Ru2CoZn3 [#123]; ML-DFT (r2SCAN); reflectance (550 nm): 57 %
NaGaBr4 [#14]; ML-r²SCAN+rVV10; elastic constant (C66): 6 GPa